Formula, Space group, Case, Theory, Remark, Transition level below conduction band (+1/0) [eV]
GaSb, F-43m, Sb on Ga's site, ML-r2SCAN+rVV10 with HSE06 band edges, further charges may be stable, 0.18
orthorhombic scandium(III) sulfide, Fddd, substitutional Cl impurity at the S site, ML-DD-RSH-CAM, further charges may be stable, 0.04
trigonal Mg2TeSe, P3m1, substitutional F impurity at the Se site, ML-r2SCAN+rVV10 with HSE06 band edges, further charges may be stable, 0.52
tetragonal magnesium cadmium tin arsenide MgCdSn2As4, I-4, substitutional Zn impurity at the Sn site, ML-HSE06, further charges may be stable, 0.72